Estimated by a model fitted to DFT

P63/mmc Tb(0001) on I-4 Zr3Te(101) by ML-r2SCAN+rVV10 => W_sep 2.32 J m⁻²
monoclinic Hf2Te(001) on orthorhombic Ag3Sn(001) by ML-r2SCAN+rVV10 => W_sep 1.13 J m⁻²